Machine-learning estimates, not calculations

* tetragonal ZrO₂ [P4₂/nmc], Ta diffusing interstitially, q = 0: ML-DFT-r2SCAN migration barrier 1.7 eV
* 4H-SiC [P6₃mc], Ru diffusing interstitially, q = +4: ML-predicted DFT-r2SCAN migration barrier 2.86 eV
* garnet Y₃Al₅O₁₂ [Ia-3d], vanadium diffusing interstitially, q = 0: estimated DFT-HSE06 migration barrier 0.9 eV